Y2PdAl [P21/m] by ML-HSE06 hybrid DFT => estimated bandgap 0.0 eV
interface of β-(InxGa1−x)2O3 (x = 0.125) with β-Al1.25In0.25Ga0.5O3 on a (−201) β-Al0.25In0.25Ga1.5O3 substrate by an ML model of a dielectric-dependent hybrid + SOC (remark: this method failed a lab check) => electron barrier from β-In0.25Ga1.75O3 into β-Al1.25In0.25Ga0.5O3 0.8 eV
amorphous Al38Si37La18Ni7 oxide by ML-r2SCAN+rVV10 (remark: a learned potential made the glass) => formation energy per atom (E_form) -3.2 eV/atom
MgSc2Si10O24 [P-62m] by ML-r2SCAN meta-GGA => estimated bandgap 5.1 eV
TiP contact on InGaP2 (001) by ML-r2SCAN with HSE06 band edges (remark: this method failed a lab check) => electron injection barrier 0.8 eV
Rh8CuAl [P2/m] by ML-r2SCAN meta-GGA => bulk modulus 251 GPa
InAl3Sb4 [P-43m], Sb on In's site by ML-r2SCAN+rVV10 with HSE06 band edges (remark: further charges may be stable) => (1+/0) charge transition level above the VBM 0.9 eV
TiNbRh8 [I4/m] by ML-r2SCAN meta-GGA => estimated bandgap 0.0 eV
Y2ZrO5 [P1] by ML-r2SCAN meta-GGA => ion-clamped dielectric constant 4.0
4H-SiC–a-ErSmO3 interface by ML-r2SCAN with hybrid band edges (remark: a learned potential made the glass; this method failed a lab check; 4f levels left out) => CBO (ErSmO3 minus 4H-SiC) -0.2 eV
BaBi(PO4)2 [P-3], Cl_O center by ML-HSE06 hybrid DFT (remark: further charges may be stable) => (1+/0) charge transition level above the VBM 1.3 eV
LiLa3Ta2O8F4 (107) surface [I4_1/a], from the bulk band edges by ML-r2SCAN meta-GGA => ionisation energy 7.0 eV
Mg3Al3Ga3As8Se20 [P-1] by ML-r2SCAN meta-GGA => Tr(κL)/3 of the isotopically pure material at 300 K (BTE, r2SCAN functional) 1.6 W/m-K
monolayer Sb2Te3 on TiSe2 by ML-r2SCAN+rVV10 with HSE06 band edges (remark: this method failed a lab check) => electron injection barrier 0.5 eV
Hf4Os3Zn [R-3m] by ML-r2SCAN meta-GGA => bulk modulus 200 GPa
amorphous Ge19Si11S70 by ML-HSE06 hybrid DFT (remark: a learned potential made the glass) => estimated band gap (tail states excluded) 3.2 eV
amorphous Se0.55Al0.27In0.18 by ML-r2SCAN meta-GGA (remark: a learned potential made the glass) => εs 13
HeLu2Hf2O7 [C2] by ML-r2SCAN meta-GGA => estimated bandgap 5.0 eV
Mg2Mn6ZnCr3O18 [P1] by ML-r2SCAN+U => estimated bandgap 0.8 eV
SrTl (110) (Pm-3m) contact on C (110) (Fd-3m), fit 3 by ML-r2SCAN+rVV10 with HSE06 band edges (remark: this method failed a lab check) => electron injection barrier 4.2 eV
HfZr3H6O5 [Pmm2] by ML-HSE06 hybrid DFT => estimated bandgap 1.7 eV
Gd3CoO6 (11-23) surface [R-3] by ML-r2SCAN meta-GGA => ionisation energy 4.4 eV
BiInTe3 [P2_1/m], Be_i center by an ML model of the study of a defect (r2SCAN+rVV10, against HSE06's band edges) (remark: further charges may be stable) => defect formation energy at mid-gap under the most favorable growth conditions 0.8 eV
Mg2AgGa [P6_422] by ML-PBEsol + SOC => electron-phonon resistivity at 300 K 21 micro-ohm cm
La3In on AlGaSb2(001) by ML-r2SCAN meta-GGA => energy per unit interface area -1.9 J m-2
Hf on F-terminated diamond(001) by ML-r2SCAN with HSE06 band edges (remark: this method failed a lab check) => electron injection barrier 0.7 eV
Ca2HfSnO6 [R3] by ML-r2SCAN meta-GGA => conduction-band effective mass 0.5 mₑ
Cu3HgZn2CoTiTe8 [P2] by ML-HSE06 hybrid DFT => E_form -0.4 eV/atom
RaLa2Se4 [I-42d] by ML-r2SCAN+rVV10 (remark: without LO-TO splitting) => maximum zone-center phonon frequency (no LO-TO splitting) 167 cm⁻¹
TiW (100) (Fd-3m) [bcc (100)]/SrNbO3 (010) (Pnma) interface, fit 3 by ML-r2SCAN+rVV10 (remark: this method failed a lab check) => work of separation W_sep 3.2 J m-2
PbCu2O4 [I4_1/a] by ML-HSE06 hybrid DFT => static dielectric constant ε0 16
Fe2GaO2(SbO3) [Pbam] by ML-r2SCAN+U => conduction-band effective mass 0.6 mₑ